In place of calculations or measurements, all entries below give a machine-learned model's estimate of what the named method would yield. Some random noise has been added.

Density functional theory with ML-HSE06 puts the defect-pair binding energy for SrTiO3 containing the Zn interstitial and a single Br atom replacing O as nearest neighbours (remark: all defects neutral) at about 0.02 eV.
The ML-HSE06 result for the defect binding energy (pair and separate parts all uncharged, positive means bound) of SiGe (F-43m) with the Al_Ge substitutional defect sitting right next to La substituting for Ge is 0.47 eV.
ML-HSE06 predicts the pair binding energy (neutral charge states, negative if unbound) for a vacant Zn site and Ag substituting for Zn on neighbouring sites in zinc-blende ZnTe to be 0.2 eV.
ML-r2SCAN puts the segregation energy (final minus initial energy as the dopant leaves the semiconductor interior for the best interface site) for the Sb-on-Si substitution at the interface of Si(001) with an overlayer of NbCrN (remark: an idealized interface) at -0.7 eV.
Result for the H interstitial located at the Si(001)/YGe boundary (remark: an idealized interface), ML-r2SCAN level, bulk-to-interface segregation energy: -2.3 eV.
Note on the 1NN complex of Re substituting for Cu with the Au interstitial in cuprite Cu2O (remark: all defects neutral): pair binding energy with ML-HSE06 is 2.8 eV.
Turning to SiGe containing an interstitial Sc atom and one Be atom in place of a host Ge atom as nearest neighbours, the ML-HSE06 pair dissociation energy (energy needed to split the neutral pair into isolated neutral defects) amounts to 2.4 eV.
